Estimates for ideal, clean interfaces

We ran ML-r2SCAN+rVV10 on the FeCo (110) [Pm-3m]/HfS2 (0001) [P-3m1] interface (remark: this method failed a lab check: work of separation) and found that its work of separation is 1.32 J/m².

When the CuAlS2 (110) [I-42d]/Cu2O (110) [Pn-3m] interface is calculated with ML-r2SCAN+rVV10, the work of separation is 1.41 J/m².

We ran ML-r2SCAN+rVV10 on the YSb (100) [Fm-3m]/YGe (001) [Cmcm] interface and found that its work of separation is 1.07 J/m².

We ran ML-r2SCAN+rVV10 on Fm-3m YSb(100) on F-43m HfPdSn(100) (remark: this method failed a lab check: work of separation) and found that its work of separation is 2.3 J/m².

We ran ML-r2SCAN+rVV10 on the SnO (001) [P4/nmm]/CaTiO3 (010) [Pnma] interface and found that its work of separation is 0.46 J/m².

We ran ML-r2SCAN+rVV10 on Pm-3m LaPb3(110) on Pnnm RuP2(010) (remark: this method failed a lab check: work of separation) and found that its work of separation is 1.88 J/m².

When I4/m Ti5Se4(100) on P21/m MoTe2(001) is calculated with ML-r2SCAN+rVV10, the work of separation is 0.38 J/m².

We ran ML-r2SCAN+rVV10 on Pm-3m TaIr3(100) on Cmcm NiB(111) and found that its work of separation is 5.05 J/m².

When I4/mcm Cr5B3(001) on Fm-3m Mg2Si(111) is calculated with ML-r2SCAN+rVV10 (remark: this method failed a lab check: work of separation), the work of separation is 2.86 J/m².

When the Mo (100) [Im-3m]/B (01-12) [R-3m] interface is calculated with ML-r2SCAN+rVV10 (remark: this method failed a lab check: work of separation), the work of separation is 4.88 J/m².

We ran ML-r2SCAN+rVV10 on the ScPd3 (111) [Pm-3m]/Ba3V2O8 (0001) [R-3m] interface (remark: this method failed a lab check: work of separation) and found that its work of separation is 1.01 J/m².

We ran ML-r2SCAN+rVV10 on the Y2C (10-14) [R-3m]/MgSiN2 (010) [Pna2_1] interface (remark: this method failed a lab check: work of separation) and found that its work of separation is 2.88 J/m².

When the Ir2P (110) [Fm-3m]/WSi2 (110) [I4/mmm] interface is calculated with ML-r2SCAN+rVV10, the work of separation is 4.33 J/m².

When TiAl(101) on ZnWO4(010) (wolframite structure) is calculated with ML-r2SCAN+rVV10 (remark: this method failed a lab check: a work of adhesion's change between two substrates), the work of separation is 2 J/m².

We ran ML-r2SCAN+rVV10 on the SrMg (111) [Pm-3m]/ThOTe (001) [P4/nmm] interface (remark: this method failed a lab check: work of separation) and found that its work of separation is 0.84 J/m².

We ran ML-r2SCAN+rVV10 on the CrSb (0001) [P6_3/mmc]/DyH2 (111) [Fm-3m] interface and found that its work of separation is 1.8 J/m².

We ran ML-r2SCAN+rVV10 on Pm-3m NdCd(110) on Cmcm ZrSi2(021) and found that its work of separation is 2.27 J/m².

We ran ML-r2SCAN+rVV10 on I-4 Ni3P(100) on I4/mmm In(101) and found that its work of separation is 2.46 J/m².

We ran ML-r2SCAN+rVV10 on the SrMg2Sb2 (0001) [P-3m1]/KLaTe2 (10-11) [R-3m] interface and found that its work of separation is 0.41 J/m².

We ran ML-r2SCAN+rVV10 on Re (0001) deposited on PtCoO2 (11−20) (remark: this method has passed no lab check, and failed one on pairs that react) and found that its work of separation is 3.16 J/m².

We ran ML-r2SCAN+rVV10 on the Ge (100) [Fd-3m]/YCuS2 (100) [Pnma] interface and found that its work of separation is 0.86 J/m².

When the Y2BiO2 (101) [I4/mmm]/YB2 (10-11) [P6/mmm] interface is calculated with ML-r2SCAN+rVV10, the work of separation is 1.45 J/m².

We ran ML-r2SCAN+rVV10 on the MgCN2 (01-12) [R-3m]/GeO2 (101) [P4_2/mnm] interface and found that its work of separation is 0.91 J/m².

When Fm-3m RbCl(100) on I-42d ZnGeP2(110) is calculated with ML-r2SCAN+rVV10, the work of separation is 0.25 J/m².

We ran ML-r2SCAN+rVV10 on the Ta2Si (112) [I4/mcm]/Ni3B (010) [Pnma] interface and found that its work of separation is 5.74 J/m².

When Pm-3n Mo3Si(100) on Fm-3m Al(111) is calculated with ML-r2SCAN+rVV10, the work of separation is 3.94 J/m².

When the CuAl2 (211) [I4/mcm]/InGaSb2 (100) [P-4m2] [zincblende (110)] interface is calculated with ML-r2SCAN+rVV10 (remark: this method failed a lab check: work of separation), the work of separation is 1.12 J/m².

We ran ML-r2SCAN+rVV10 on Fddd RuGa2(001) on P63/mmc InSe(0001) and found that its work of separation is 0.68 J/m².

We ran ML-r2SCAN+rVV10 on the NbN (100) [Fm-3m]/Co2MnGa (100) [Fm-3m] interface and found that its work of separation is 3.24 J/m².

When the TiN (100) [Fm-3m]/ThCl4 (101) [I4_1/amd] interface is calculated with ML-r2SCAN+rVV10 (remark: this method failed a lab check: work of separation), the work of separation is 0.45 J/m².

We ran ML-r2SCAN+rVV10 on TiAl (101) deposited on TiAl-terminated Ti3AlN (111) (remark: this method has passed no lab check, and failed one on pairs that react) and found that its work of separation is 3.97 J/m².

We ran ML-r2SCAN+rVV10 on I4/mmm Pt2Si(100) on Cmcm SrSn(001) and found that its work of separation is 1.98 J/m².